Learned estimates of DFT results for known or invented materials (not simulated directly):

1. NaTiN3 (space group P1, #1): ML-HSE06 (remark: without LO-TO splitting) highest phonon wavenumber at q = 0 (without LO–TO splitting) 1644 1/cm
2. zinc-blende manganese telluride: ML-r2SCAN+rVV10 (remark: without LO-TO splitting) highest phonon wavenumber at q = 0 (without LO–TO splitting) 188 1/cm
3. CdInSbTe (space group Pmm2, #25): ML-r2SCAN+rVV10 (remark: without LO-TO splitting) highest phonon wavenumber at q = 0 (without LO–TO splitting) 180 1/cm
4. Fe2Ti2O7 (space group Fd-3m, #227): ML-r2SCAN+U (remark: without LO-TO splitting) highest phonon wavenumber at q = 0 (without LO–TO splitting) 789 1/cm
5. Y2Ge2O7 (space group P2/m): ML-HSE06 (remark: without LO-TO splitting) highest phonon wavenumber at q = 0 (without LO–TO splitting) 917 1/cm
6. Sr2CaMgAl2F14 (space group P1, #1): ML-r²SCAN (remark: without LO-TO splitting) highest phonon wavenumber at q = 0 (without LO–TO splitting) 663 1/cm
7. SrCa2S3 (space group P-3m1, #164): ML-r2SCAN+rVV10 (remark: without LO-TO splitting) highest phonon wavenumber at q = 0 (without LO–TO splitting) 309 1/cm
8. Rb2CuBr3 (space group Pnma, #62): ML-r2SCAN+rVV10 (remark: without LO-TO splitting) highest phonon wavenumber at q = 0 (without LO–TO splitting) 165 1/cm
9. CaZrC3N6 (space group Pnma): ML-r²SCAN (remark: without LO-TO splitting) highest phonon wavenumber at q = 0 (without LO–TO splitting) 2220 1/cm
10. Rb2NaBiSe4 (space group I-42m): ML-r2SCAN+rVV10 (remark: without LO-TO splitting) highest phonon wavenumber at q = 0 (without LO–TO splitting) 232 1/cm
11. ZrSnSeO3 (space group Pmn21, #31): ML-r2SCAN+rVV10 (remark: without LO-TO splitting) highest phonon wavenumber at q = 0 (without LO–TO splitting) 672 1/cm
12. Ti3AlV3Ag6O18 (space group C2/c, #15): ML-r2SCAN+U (remark: without LO-TO splitting) highest phonon wavenumber at q = 0 (without LO–TO splitting) 905 1/cm